Ta-doped Rh at 800 K was studied in ML-r2SCAN, where its Gibbs free energy of grain boundary segregation equals -0.18 eV.
Within ML-r2SCAN, Pb-doped Ag at 600 K is found to have a Gibbs free energy of grain boundary segregation of -0.30 eV.
Re-doped Pt at 550 K was studied in ML-r2SCAN, where its Gibbs free energy of grain boundary segregation equals -0.01 eV.
Within ML-r2SCAN, Mg-doped Al at 900 K is found to have a Gibbs free energy of grain boundary segregation of -0.31 eV.
Mn-doped Ni at 400 K was studied in ML-r2SCAN, where its Gibbs free energy of grain boundary segregation equals -0.23 eV.
Within ML-r2SCAN, Tl-doped Cu at 700 K is found to have a Gibbs free energy of grain boundary segregation of -0.73 eV.
K-doped Au at 600 K was studied in ML-r2SCAN, where its Gibbs free energy of grain boundary segregation equals -0.96 eV.
Within ML-r2SCAN, Cd-doped Ni at 600 K is found to have a Gibbs free energy of grain boundary segregation of -0.73 eV.
Within ML-r2SCAN, Sn-doped Al at 500 K is found to have a Gibbs free energy of grain boundary segregation of -0.67 eV.
Sr-doped Cu at 800 K was studied in ML-r2SCAN, where its Gibbs free energy of grain boundary segregation equals -1.93 eV.
Ba-doped Ru at 550 K was studied in ML-r2SCAN, where its Gibbs free energy of grain boundary segregation equals -1.93 eV.
Within ML-r2SCAN, Ni-doped Ta at 550 K is found to have a Gibbs free energy of grain boundary segregation of -1.31 eV.
Within ML-r2SCAN, Mn-doped Ag at 700 K is found to have a Gibbs free energy of grain boundary segregation of -0.01 eV.
Within ML-r2SCAN, H in Ag at 700 K is found to have a Gibbs free energy of grain boundary segregation of 0.01 eV.
Within ML-r2SCAN, Sn in Cu at 800 K is found to have a Gibbs free energy of grain boundary segregation of -0.60 eV.
Bi-doped Ag at 550 K was studied in ML-r2SCAN, where its Gibbs free energy of grain boundary segregation equals -0.33 eV.
Within ML-r2SCAN, Cd-doped Al at 700 K is found to have a Gibbs free energy of grain boundary segregation of -0.37 eV.
P-doped Al at 550 K was studied in ML-r2SCAN, where its Gibbs free energy of grain boundary segregation equals -0.59 eV.
Mo dissolved in Co (hcp) at 800 K was studied in ML-r2SCAN, where its Gibbs free energy of grain boundary segregation equals -0.25 eV.
Within ML-r2SCAN, Bi-doped Rh at 700 K is found to have a Gibbs free energy of grain boundary segregation of -0.92 eV.
Br-doped Ru at 900 K was studied in ML-r2SCAN, where its Gibbs free energy of grain boundary segregation equals -1.53 eV.
Tl-doped Ti at 900 K was studied in ML-r2SCAN, where its Gibbs free energy of grain boundary segregation equals -0.33 eV.
Co-doped Pd at 900 K was studied in ML-r2SCAN, where its Gibbs free energy of grain boundary segregation equals -0.17 eV.
As-doped Cu at 650 K was studied in ML-r2SCAN, where its Gibbs free energy of grain boundary segregation equals -0.60 eV.
Within ML-r2SCAN, Hf-doped Ag at 750 K is found to have a Gibbs free energy of grain boundary segregation of -0.08 eV.
Cr dissolved in Co (hcp) at 750 K was studied in ML-r2SCAN, where its Gibbs free energy of grain boundary segregation equals -0.17 eV.
Within ML-r2SCAN, Ru-doped Ti at 450 K is found to have a Gibbs free energy of grain boundary segregation of -0.53 eV.
Within ML-r2SCAN, Y-doped Au at 600 K is found to have a Gibbs free energy of grain boundary segregation of -0.43 eV.
Sr-doped Pt at 500 K was studied in ML-r2SCAN, where its Gibbs free energy of grain boundary segregation equals -1.53 eV.
B dissolved in Co (hcp) at 700 K was studied in ML-r2SCAN, where its Gibbs free energy of grain boundary segregation equals -1.29 eV.
Within ML-r2SCAN, Mn-doped Al at 500 K is found to have a Gibbs free energy of grain boundary segregation of -0.10 eV.
Ge dissolved in Co (hcp) at 450 K was studied in ML-r2SCAN, where its Gibbs free energy of grain boundary segregation equals -0.30 eV.